Approximate values from a learned model (not first-principles results).

With ML-r2SCAN+rVV10 with HSE06 band edges, we obtain for HfPdSn(100) [F-43m] on top of silica(01-11) [P3_221] an E_v(HfPdSn) - E_v(SiO2) of 4.57 eV.

With ML-r2SCAN+rVV10 with HSE06 band edges, we obtain for strontium manganite (110) [Pm-3m] on top of silicon(111) [Fd-3m], fit 3 an E_v(SrMnO3) - E_v(Si) of -1.27 eV.

Calculations on P-31m CaSb2O6(10-11) on Cmcm TlI(010) with ML-r2SCAN+rVV10 with HSE06 band edges yield an E_v(CaSb2O6) - E_v(TlI) of -2.91 eV.

With ML-r2SCAN+rVV10 with HSE06 band edges, we obtain for lead fluorobromide (001) [P4/nmm] on top of copper indium oxide (11-20) [R-3m] an E_v(PbBrF) - E_v(CuInO2) of -2.35 eV.

Calculations on titanium dioxide (110) [P4_2/mnm] on top of SrZn2As2(0001) [P-3m1] with ML-r2SCAN+rVV10 with HSE06 band edges yield an E_v(TiO2) - E_v(SrZn2As2) of -3.02 eV.

With ML-r2SCAN+rVV10 with HSE06 band edges, we obtain for Sr4As2O(101) [I4/mmm] on top of potassium auride oxide (110) [Pm-3m] an E_v(Sr4As2O) - E_v(K3AuO) of 0.90 eV.

With ML-r2SCAN+rVV10 with HSE06 band edges, we obtain for CaO2H2(0001) [P-3m1] on top of ScAlN2(100) [Pmc2_1] [wurtzite (11-20)] an E_v(CaO2H2) - E_v(ScAlN2) of -3.00 eV.

Calculations on copper scandium oxide (11-22) [P6_3/mmc] on top of zinc metatitanate (0001) [R-3] with ML-r2SCAN+rVV10 with HSE06 band edges yield an E_v(CuScO2) - E_v(ZnTiO3) of 2.34 eV.

With ML-r2SCAN+rVV10 with HSE06 band edges, we obtain for KErTe2(10-14) [R-3m] on top of LaCuO2(01-12) [R-3m] (remark: 4f levels left out) an E_v(KErTe2) - E_v(LaCuO2) of 1.73 eV.

Calculations on tungsten disulfide (0001) [P6_3/mmc] on top of Ag2SiS3(001) [P2_1/c] with ML-r2SCAN+rVV10 with HSE06 band edges yield an E_v(WS2) - E_v(Ag2SiS3) of 0.33 eV.

With ML-r2SCAN+rVV10 with HSE06 band edges, we obtain for strontium pyroniobate (010) [Cmc2_1] on top of indium germanate (010) [C2/m] an E_v(Sr2Nb2O7) - E_v(In2Ge2O7) of -0.04 eV.

Calculations on La3TaO7(100) [Cmcm] on top of iron monosilicide (110) [P2_13] with ML-r2SCAN+rVV10 with HSE06 band edges yield an E_v(La3TaO7) - E_v(FeSi) of -1.69 eV.